Rough figures, taken from calculations and perturbed at random.

The short answer is that the approximate HSE06 + spin-orbit coupling conduction-band offset (Al0.875Ga0.125As0.8125P0.1875 minus Si0.09375Ge0.90625) for the interface of SiGe (Ge content 90.625%) with Al0.875Ga0.125As0.8125P0.1875 on Ge(110) (remark: this method failed a lab check: barrier for electrons) is 0.10 eV.
For CdS0.6875Se0.3125/MgS0.4375Se0.5625 on InP(001), the conduction-band offset (MgS0.4375Se0.5625 minus CdS0.6875Se0.3125) expected from approximate HSE06 + spin-orbit coupling is 1.28 eV.
If you need the conduction-band offset (LaInO3 minus Ba0.5Pb0.5SnO3) for Ba0.5Pb0.5SnO3/LaInO3 on LaInO3(001) (remark: this method failed a lab check: barrier for electrons), approximate dielectric-dependent hybrid + spin-orbit coupling gives 2.06 eV.
For the interface of AlAsSb (Sb content 43.75%) with InGaAs (In content 62.5%) on InP(110), the conduction-band offset (In0.625Ga0.375As minus AlAs0.5625Sb0.4375) expected from approximate HSE06 + spin-orbit coupling is -0.80 eV.
According to approximate HSE06 + spin-orbit coupling, the conduction-band offset (In0.375Al0.3125Ga0.3125As minus In0.4375Al0.5625As0.75Sb0.25) for the interface of In0.4375Al0.5625As0.75Sb0.25 with In0.375Al0.3125Ga0.3125As on AlP0.375Sb0.625(110) equals about -0.38 eV.
Checked the approximate HSE06 + spin-orbit coupling conduction-band offset (InAs0.75P0.25 minus GaSb) for the interface of GaSb with InAsP (P content 25%) on GaSb(001) and got -0.71 eV.
For the interface of Al0.0625Ga0.9375As0.125Sb0.875 with InGaAs (In content 93.75%) on InAs(001), we find the approximate HSE06 + spin-orbit coupling conduction-band offset (In0.9375Ga0.0625As minus Al0.0625Ga0.9375As0.125Sb0.875) to be about -0.7 eV.
The approximate HSE06 + spin-orbit coupling data give the conduction-band offset (Si0.59375Ge0.40625 minus Si0.8125Ge0.1875) for the interface of SiGe (Ge content 18.75%) with SiGe (Ge content 40.625%) on Si(001) as 0.03 eV.
If approximate HSE06 + spin-orbit coupling is used for the interface of InP with In0.8125Al0.1875As0.875P0.125 on InP(001), the resulting conduction-band offset (In0.8125Al0.1875As0.875P0.125 minus InP) is about -0.07 eV.
Property: conduction-band offset (InP minus In0.625Al0.375As0.9375P0.0625); system: In0.625Al0.375As0.9375P0.0625/InP on InP(001); approximate HSE06 + spin-orbit coupling value: about -0.05 eV.
The value we adopt for the approximate HSE06 + spin-orbit coupling conduction-band offset (GaAs minus ZnSe) of the interface of ZnSe with GaAs on Ge(110) (remark: this method failed a lab check: barrier for electrons) is 0.0 eV.
Based on approximate HSE06 + spin-orbit coupling, the conduction-band offset (Al0.375Ga0.625P minus Al0.1875Ga0.8125P) for the interface of AlGaP (Al content 18.75%) with AlGaP (Al content 37.5%) on Al0.375Ga0.625P(001) is estimated at -0.2 eV.
